compound	space group	system	method	result
hexagonal SrP(101̄0) on monoclinic LuNbO₄(010)	-	-	ML-r2SCAN+rVV10 with HSE06 band edges	valence band offset of SrP with respect to LuNbO₄ 4.22 eV
barium manganese molybdenum oxide BaMnMo₂O₈	R3̄, rhombohedral	-	ML-hybrid DFT (HSE06)	electronic contribution to the dielectric constant 3.52
amorphous Ti63S31Y6 oxide	-	-	an ML model of a learned potential	mass density ρ_m 3.77 g/cc
iridium (Ir)	Fm3̄m, cubic	dilute B dopant	ML-DFT (r2SCAN)	enthalpy of dissolution of the solute from its elemental form 0.65 eV
Ca₄P₃Te₂	P3̄m1, trigonal	-	ML-r2SCAN+D4	incompressibility 45.2 GPa
glassy SiTaON (34.5 at.% Si, 2.6 at.% Ta, 37.7 at.% O and 25.2 at.% N)	-	-	an ML model of a learned potential	mass density ρ_m 3.09 g/cc
Na₈Sb₂Se	C2/m, monoclinic	-	ML-r2SCAN+rVV10	formation energy from the elements -0.70 eV atom⁻¹
Al with Sn in solid solution (500 K)	-	-	ML-DFT (r2SCAN)	Gibbs free energy of grain boundary segregation -0.67 eV
Cu₂GaZrKSeS₄	C2, monoclinic	-	ML-DFT (r2SCAN)	formation energy from the elements -1.06 eV atom⁻¹
P3121 BaZnO2(10-10) on Pnma Sr2Ge(010), fit 2	-	-	ML-r2SCAN+rVV10 with HSE06 band edges	valence band offset of BaZnO₂ with respect to Sr₂Ge -3.24 eV
Sn₆Ca₂Sr₉Se₃S₁₇	P1̄, triclinic	-	ML-DFT (r2SCAN)	electron effective mass m* 0.76 m_e
barium palladium selenide BaPd₂Se₃	P2₁/m, monoclinic	-	ML-DFT (r2SCAN)	r2SCAN electronic dielectric constant 11.1